{"compound": "tetragonal TbAsO₄ (100)/tetragonal CuGaSe₂ (110) heterojunction", "method": "ML-r²SCAN+rVV10 with HSE06 band edges", "remark": "4f levels left out", "hole barrier from TbAsO₄ into CuGaSe₂ [eV]": -3.91}